{"formula": "monoclinic BaIrAl₁₁", "sg": "#12", "xc": "ML-DFT (r2SCAN)", "imaginary part of the dielectric constant due to interband transitions at 5 eV": 5.15}
{"formula": "rhombohedral La₂Ag₁₂Al₅", "sg": "#166", "xc": "ML-DFT (r2SCAN)", "imaginary part of the dielectric constant due to interband transitions at 5 eV": 5.66}
{"formula": "hexagonal Sc₃TaPd₃", "sg": "#183", "xc": "ML-DFT (r2SCAN)", "imaginary part of the dielectric constant due to interband transitions at 5 eV": 9.4}
{"formula": "orthorhombic BaRh₂Zn₅", "sg": "#71", "xc": "ML-DFT (r2SCAN)", "imaginary part of the dielectric constant due to interband transitions at 5 eV": 4.02}
{"formula": "tetragonal Ca₂Co₂Sn", "sg": "#127", "xc": "ML-DFT (r2SCAN)", "imaginary part of the dielectric constant due to interband transitions at 5 eV": 5.02}
{"formula": "tetragonal Cu₅AlSe", "sg": "#123", "xc": "ML-DFT (r2SCAN)", "imaginary part of the dielectric constant due to interband transitions at 5 eV": 6.37}
{"formula": "hexagonal Sc₃IrSn₂Al₃", "sg": "#189", "xc": "ML-DFT (r2SCAN)", "imaginary part of the dielectric constant due to interband transitions at 5 eV": 10.0}
{"formula": "orthorhombic SbSc₆Se₅", "sg": "#65", "xc": "ML-r²SCAN+rVV10", "imaginary part of the dielectric constant due to interband transitions at 5 eV": 7.63}
{"formula": "PtCuZn2", "sg": "Fm-3m", "xc": "ML-DFT (r2SCAN)", "imaginary part of the dielectric constant due to interband transitions at 5 eV": 5.99}
{"formula": "rhombohedral Pd₃Zn₄", "sg": "#166", "xc": "ML-DFT (r2SCAN)", "imaginary part of the dielectric constant due to interband transitions at 5 eV": 5.21}
{"formula": "Cr2Ni5Ir2Ru63", "sg": "P4/nmm", "xc": "ML-DFT (r2SCAN)", "imaginary part of the dielectric constant due to interband transitions at 5 eV": 7.42}
{"formula": "orthorhombic BaPt₂Sb", "sg": "#62", "xc": "ML-DFT (r2SCAN)", "imaginary part of the dielectric constant due to interband transitions at 5 eV": 6.65}
{"formula": "monoclinic BaIr₂P₂", "sg": "#12", "xc": "ML-DFT (r2SCAN)", "imaginary part of the dielectric constant due to interband transitions at 5 eV": 7.68}
{"formula": "Pd4AgAl3", "sg": "Cmmm", "xc": "ML-DFT (r2SCAN)", "imaginary part of the dielectric constant due to interband transitions at 5 eV": 5.56}
{"formula": "orthorhombic Ca₂Ta₃Zn₁₇Pt₁₂", "sg": "#31", "xc": "ML-DFT (r2SCAN)", "imaginary part of the dielectric constant due to interband transitions at 5 eV": 7.55}
{"formula": "cubic ZrTi₂", "sg": "#227", "xc": "ML-DFT (r2SCAN)", "imaginary part of the dielectric constant due to interband transitions at 5 eV": 7.58}